mercury phosphide (HgP4) [P2_1/c]; ML-r²SCAN; largest gap in the vibrational density of states (VDOS) 52 cm-1
silver zinc scandium fluoride (AgZnScF6) [P-31c]; ML-r²SCAN; largest gap in the vibrational density of states (VDOS) 26 cm-1
KAsO3 [C2/c]; ML-r²SCAN; largest gap in the vibrational density of states (VDOS) 177 cm-1
KP4N7 [Pnma]; ML-r²SCAN; largest gap in the vibrational density of states (VDOS) 111 cm-1